Estimates for ideal, clean interfaces

When Cmcm BaPd(010) on Pm-3m NbIr3(110) is calculated with ML-estimated r2SCAN+rVV10, the ideal work of separation (W<sub>sep</sub>) is 2.39 J/m2.

We ran ML-estimated r2SCAN+rVV10 on Pb(100) on Na<sub>2</sub>S<sub>5</sub>(011) (remark: this method failed a lab check: work of separation) and found that its ideal work of separation (W<sub>sep</sub>) is 0.35 J/m2.

We ran ML-estimated r2SCAN+rVV10 on SrHg(111) on CuAl<sub>2</sub>(110) and found that its ideal work of separation (W<sub>sep</sub>) is 1.65 J/m2.

When Fm-3m BaSe(100) on I41/a CaZnF4(001) is calculated with ML-estimated r2SCAN+rVV10, the ideal work of separation (W<sub>sep</sub>) is 0.56 J/m2.

When NbAu<sub>2</sub>(10-10) on Sr(0001) is calculated with ML-estimated r2SCAN+rVV10, the ideal work of separation (W<sub>sep</sub>) is 2.64 J/m2.

We ran ML-estimated r2SCAN+rVV10 on Pnma Ni2Ge(100) on I-4 Ti3Ge(110) and found that its ideal work of separation (W<sub>sep</sub>) is 3.23 J/m2.

When ZrSiS(001) on Cu(111) is calculated with ML-estimated r2SCAN+rVV10, the ideal work of separation (W<sub>sep</sub>) is 1.29 J/m2.

When LaCuO<sub>3</sub>(10-14) on HfSi(110) is calculated with ML-estimated r2SCAN+rVV10, the ideal work of separation (W<sub>sep</sub>) is 3.89 J/m2.

When HoS(100) on Ca<sub>4</sub>Bi<sub>2</sub>O(001) is calculated with ML-estimated r2SCAN+rVV10 (remark: this method failed a lab check: work of separation), the ideal work of separation (W<sub>sep</sub>) is 0.65 J/m2.

We ran ML-estimated r2SCAN+rVV10 on ScGe(001) on Pt<sub>2</sub>Si(101) and found that its ideal work of separation (W<sub>sep</sub>) is 2.7 J/m2.

We ran ML-estimated r2SCAN+rVV10 on MnO<sub>2</sub>(100) on GaO<sub>2</sub>H(100) and found that its ideal work of separation (W<sub>sep</sub>) is 1.92 J/m2.

When LaCd(100) on LaNi<sub>2</sub>(100) is calculated with ML-estimated r2SCAN+rVV10, the ideal work of separation (W<sub>sep</sub>) is 2.27 J/m2.

We ran ML-estimated r2SCAN+rVV10 on PtGe(001) on BaSiN<sub>2</sub>(010) (remark: this method failed a lab check: work of separation) and found that its ideal work of separation (W<sub>sep</sub>) is 0.73 J/m2.

When TaRu(101) on Th<sub>3</sub>Sb<sub>4</sub>(110) is calculated with ML-estimated r2SCAN+rVV10 (remark: this method failed a lab check: work of separation), the ideal work of separation (W<sub>sep</sub>) is 2.3 J/m2.

We ran ML-estimated r2SCAN+rVV10 on HfN(100) on Fe<sub>3</sub>Al<sub>2</sub>Si<sub>4</sub>(021) and found that its ideal work of separation (W<sub>sep</sub>) is 2.61 J/m2.

We ran ML-estimated r2SCAN+rVV10 on TaBO<sub>4</sub>(100) on Ag<sub>3</sub>PO<sub>4</sub>(110) and found that its ideal work of separation (W<sub>sep</sub>) is 0.88 J/m2.

When VN(100) on Cu<sub>2</sub>GeTe<sub>3</sub>(010) is calculated with ML-estimated r2SCAN+rVV10, the ideal work of separation (W<sub>sep</sub>) is 0.65 J/m2.

When Pm-3m LaPd3(111) on R-3m PtCoO2(0001) is calculated with ML-estimated r2SCAN+rVV10, the ideal work of separation (W<sub>sep</sub>) is 4.42 J/m2.

When Nb<sub>2</sub>B<sub>3</sub>(010) on AlO<sub>2</sub>H(100) is calculated with ML-estimated r2SCAN+rVV10 (remark: this method failed a lab check: work of separation), the ideal work of separation (W<sub>sep</sub>) is 0.64 J/m2.

We ran ML-estimated r2SCAN+rVV10 on TiAl(101) deposited on rutile-type IrO<sub>2</sub>(110) (remark: this method has passed no lab check, and failed one on pairs that react) and found that its separation work is 4.64 J/m2.

We ran ML-estimated r2SCAN+rVV10 on VB(010) on TiSe(10-10) and found that its ideal work of separation (W<sub>sep</sub>) is 2.93 J/m2.

We ran ML-estimated r2SCAN+rVV10 on Ni<sub>3</sub>Sn<sub>4</sub>(001) on NbIr(101) and found that its ideal work of separation (W<sub>sep</sub>) is 3.23 J/m2.

When Cs<sub>2</sub>S(001) on SrCaSn(001) is calculated with ML-estimated r2SCAN+rVV10, the ideal work of separation (W<sub>sep</sub>) is 0.94 J/m2.

We ran ML-estimated r2SCAN+rVV10 on HfRu(111) on Pd<sub>3</sub>Te<sub>2</sub>(021) and found that its ideal work of separation (W<sub>sep</sub>) is 3.6 J/m2.